{"compound": "TaVO5", "space_group": "P2_1/c", "system": "H interstitial defect", "method": "ML-r2SCAN with HSE06 band edges", "remark": "further charges may be stable", "transition level above valence band (+1/0) [eV]": 3.2}
{"compound": "HoFe3O6", "space_group": "Ia-3", "system": "native Fe interstitial", "method": "ML-DD-RSH-CAM", "remark": "further charges may be stable; 4f levels left out", "transition level above valence band (+1/0) [eV]": 3.9}
{"compound": "HgIn4As4Se", "space_group": "R3m", "system": "substitutional La on the Hg site", "method": "ML-r2SCAN+rVV10 with HSE06 band edges", "remark": "further charges may be stable", "transition level above valence band (+1/0) [eV]": 0.3}
{"compound": "La2Si2O7", "space_group": "C2/m", "system": "Sb on Si's site", "method": "ML-HSE", "remark": "further charges may be stable", "transition level above valence band (+1/0) [eV]": 3.6}